Values estimated by a neural network for materials that may not exist:

compound & space group & theory & result \\
\hline
Hf2BeN & P4/mmm & ML-r2SCAN meta-GGA & average linear thermal expansion coefficient at 300 K 6.5 ppm/K \\
trigonal ZrTi$_{2}$ZnC & P$\bar{3}$1m, no. 162 & ML-r2SCAN meta-GGA & average linear thermal expansion coefficient at 300 K 7.2 ppm/K \\
orthorhombic V$_{6}$CoRu$_{5}$ & Immm, no. 71 & ML-r2SCAN meta-GGA & average linear thermal expansion coefficient at 300 K 7.4 ppm/K \\
monoclinic Ti$_{4}$Cr$_{2}$Ga$_{3}$C$_{3}$ & C2/c, no. 15 & ML-r2SCAN, quasi-harmonic to first order & mean linear thermal expansion coefficient at 300 K from r2SCAN 8.2 ppm/K \\
HoRhLa & F-43m & ML-r2SCAN, quasi-harmonic to first order & mean linear thermal expansion coefficient at 300 K from r2SCAN 10.2 ppm/K \\
rhombohedral Cu$_{8}$Sn$_{7}$RuO$_{24}$ & R3c, no. 161 & ML-r2SCAN meta-GGA & average linear thermal expansion coefficient at 300 K 6.8 ppm/K \\
orthorhombic FeZn$_{3}$Si$_{2}$ & Pbcn, no. 60 & ML-r2SCAN meta-GGA & average linear thermal expansion coefficient at 300 K 13.8 ppm/K \\
Ba5IrAu2 & C2/c & ML-r2SCAN, quasi-harmonic to first order & mean linear thermal expansion coefficient at 300 K from r2SCAN 15.6 ppm/K \\
trigonal AlTa$_{2}$C$_{3}$ & P$\bar{3}$m1, no. 164 & ML-r2SCAN, quasi-harmonic to first order & mean linear thermal expansion coefficient at 300 K from r2SCAN 6.6 ppm/K \\
orthorhombic YbRu$_{2}$Si & Pmmn, no. 59 & ML-r2SCAN, quasi-harmonic to first order & mean linear thermal expansion coefficient at 300 K from r2SCAN 8.0 ppm/K \\
rhombohedral ZnTlAlO$_{4}$ & R3m, no. 160 & ML-r2SCAN, quasi-harmonic to first order & mean linear thermal expansion coefficient at 300 K from r2SCAN 5.5 ppm/K \\
cubic ThCu$_{4}$In & F$\bar{4}$3m, no. 216 & ML-r2SCAN, quasi-harmonic to first order & mean linear thermal expansion coefficient at 300 K from r2SCAN 14.8 ppm/K \\
rhombohedral TbZnGa$_{5}$O$_{10}$ & R$\bar{3}$m, no. 166 & ML-r2SCAN, quasi-harmonic to first order & mean linear thermal expansion coefficient at 300 K from r2SCAN 6.4 ppm/K \\
Pd8Ge & Cmmm & ML-r2SCAN, quasi-harmonic to first order & mean linear thermal expansion coefficient at 300 K from r2SCAN 12.9 ppm/K \\
CsNpSe3 & Pm-3m & ML-r2SCAN+rVV10 & average linear thermal expansion coefficient at 300 K 16.3 ppm/K \\
tetragonal Ca$_{3}$Pt$_{4}$Al & P4/mmm, no. 123 & ML-r2SCAN, quasi-harmonic to first order & mean linear thermal expansion coefficient at 300 K from r2SCAN 13.8 ppm/K \\
cubic Ba$_{2}$MgWO$_{6}$ & Fm$\bar{3}$m, no. 225 & ML-r2SCAN meta-GGA & average linear thermal expansion coefficient at 300 K 10.5 ppm/K \\
hexagonal Zr$_{4}$P$_{2}$S$_{5}$O$_{2}$ & P6$_{3}$/mmc, no. 194 & ML-r2SCAN+rVV10 & average linear thermal expansion coefficient at 300 K 8.1 ppm/K \\
triclinic CsSrF$_{3}$ & P$\bar{1}$, no. 2 & ML-r2SCAN meta-GGA & average linear thermal expansion coefficient at 300 K 21.9 ppm/K \\
tetragonal GaBAs$_{2}$ & P$\bar{4}$m2, no. 115 & ML-r2SCAN meta-GGA & average linear thermal expansion coefficient at 300 K 5.6 ppm/K \\
CaTe & Fm-3m & ML-r2SCAN meta-GGA & average linear thermal expansion coefficient at 300 K 14.2 ppm/K \\
Gd2Y3Sc2Zn4Si6 & P31m & ML-r2SCAN, quasi-harmonic to first order & mean linear thermal expansion coefficient at 300 K from r2SCAN 10.8 ppm/K \\
triclinic La$_{36}$Mo$_{5}$SeO$_{72}$ & P$\bar{1}$, no. 2 & ML-r2SCAN meta-GGA & average linear thermal expansion coefficient at 300 K 8.5 ppm/K \\
cubic MnIn$_{31}$P$_{32}$ & P$\bar{4}$3m, no. 215 & ML-r2SCAN+rVV10 & average linear thermal expansion coefficient at 300 K 4.2 ppm/K \\